At the ML-r2SCAN level, BiSbO2S (Pnma) shows an effective mass of electrons of 0.38 mₑ.

At the ML-r²SCAN+rVV10 level, monolayer ZrS2 on RuAl(110) shows a work of adhesion W_adh for rigid separation of 1.99 J/m^2.